Machine-learning estimates, not calculations

a LaRh(010)/Na2Se(111) stack was studied in ML-r²SCAN+rVV10 (remark: this method failed a lab check: work of separation), where its separation work equals 0.6 J m⁻².